{"compound": "MgS/Hg0.4375Zn0.5625S on Ge(110)", "method": "ML-HSE06+SOC", "remark": "this method failed a lab check", "Ev(MgS) - Ev(Hg0.4375Zn0.5625S) [eV]": -1.3}
{"compound": "copper-nickel-hydrogen glass (41 at.% Cu, 27 at.% Ni and 32 at.% H, 2.310 g/cc)", "method": "ML-r2SCAN", "remark": "a learned potential made the glass", "low-frequency dielectric constant": 16}
{"compound": "RbK4At5", "space_group": "Immm", "method": "ML-r2SCAN", "bulk modulus K [GPa]": 11}
{"compound": "film of V(110) on ScB2(10−11) (aluminium diboride type)", "method": "ML-r2SCAN+rVV10", "remark": "this method failed a lab check", "work of interfacial separation per unit area [J m-2]": 4.2}